crystal & symmetry & theory & remark & amorphous limit of the lattice thermal conductivity [W/(m·K)] \\
\hline
La$_6$TiSe$_8$ & Fm$\bar{3}$m & ML-r2SCAN+rVV10 & probably metallic, and in good metals electrons carry most of the heat & 0.53 \\